Rough figures, taken from calculations and perturbed at random.

Applied to B-doped a-Ni0.50Si0.50/Si contact sample 1 (dopant on Si site 4, layer 3, coordination: 1 Ni + 4 Si), approximate r2SCAN (VASP, relaxed) gives the bulk-to-site segregation energy as about -0.2 eV.
This section concerns As for Si in plane 4 (site 1, with 4 Si as neighbours) at a contact of amorphous Ti0.50Si0.50 on Si, sample 3, whose bulk-to-site segregation energy in approximate HSE06 with spin–orbit coupling is -0.1 eV.
In the case of As_Si at the a-Ti0.50Si0.50/Si contact (plane 5, site 1, 4 Si neighbours, wide sample 1), the bulk-to-site segregation energy from approximate HSE06 with spin–orbit coupling is about -0.35 eV.
Turning to the Si-site Sb impurity in the amorphous overlayer of Ti0.50(Si,Ge)0.50/Si0.5Ge0.5 contact sample #22 (site #2, neighbors Ti ×5, Ge ×2, Si ×1), the approximate r2SCAN (VASP, relaxed, spin orbit: False) bulk-to-site segregation energy amounts to -0.80 eV.
If you need the bulk-to-site segregation energy for P for Si in the film (site 19, with 7 Ti, 1 Ge and 1 Si as neighbours) at a contact of amorphous Ti0.50(Si,Ge)0.50 on Si0.5Ge0.5, wide sample 3, approximate HSE06 with spin–orbit coupling gives about -1.08 eV.
Modelling Sn for Si in the film (site 4, with 4 Ti and 2 Si as neighbours) at a contact of amorphous Ti0.50Si0.50 on Si, sample 19 with approximate r2SCAN (VASP, relaxed, spin orbit: False), one finds that the bulk-to-site segregation energy is about 0.43 eV.
Entry for indium replacing silicon at site 1 (surrounded by 3 Ge and 1 Si) in atomic layer 3 of sample 4 of an amorphous Ti0.33(Si,Ge)0.67 contact on Si0.5Ge0.5: approximate r2SCAN (Ansatz, on VASP's structure, spin orbit: False) bulk-to-site segregation energy = about -0.24 eV.
The table lists the approximate r2SCAN (Ansatz, on VASP's structure, force limit: 0.01) bulk-to-site segregation energy for an amorphous Ti0.50(Si,Ge)0.50 contact to Si0.5Ge0.5 with Ge replaced by Se in the film (site 12 of wide sample 7, neighbors: 4 Ti, 2 Ge) as about -2.23 eV.
Checked the approximate HSE06 with spin–orbit coupling bulk-to-site segregation energy for As for Ge in plane 5 (site 3, with 3 Ge and 1 Si as neighbours) at a contact of amorphous Ti0.50(Si,Ge)0.50 on Si0.5Ge0.5, sample 9 and got about -0.32 eV.
The table lists the approximate r2SCAN (VASP, relaxed) bulk-to-site segregation energy for substitutional Ga on Si site 1 of plane 4, with 4 Si nearest neighbors, in sample 3 of an amorphous Ti0.50Si0.50 contact to Si as about -0.7 eV.
Here the bulk-to-site segregation energy for As_Si at the a-Ti0.50(Si,Ge)0.50/Si0.5Ge0.5 interface (sample 23, plane 3, site 1, coordinated by 4 Si) is given by approximate r2SCAN (Ansatz, on VASP's structure) as -0.79 eV.
For the Si-site Sb impurity in the amorphous overlayer of Ti0.50(Si,Ge)0.50/Si0.5Ge0.5 contact sample #22 (site #2, neighbors Ti ×5, Ge ×2, Si ×1), we find the approximate r2SCAN (VASP, relaxed, spin orbit: False) bulk-to-site segregation energy to be -0.81 eV.
Evaluating the bulk-to-site segregation energy for substitutional In on Si site 2 of plane 3, with 4 Si nearest neighbors, in sample 26 of an amorphous Ti0.50Si0.50 contact to Si with approximate r2SCAN (VASP, relaxed) gives -1.48 eV.
If approximate r2SCAN (VASP, relaxed, force limit: 0.01) is used for B for Si in the film (site 11, with 5 Ti and 3 Si as neighbours) at a contact of amorphous Ti0.33Si0.67 on Si, sample 4, the resulting bulk-to-site segregation energy is about -0.52 eV.
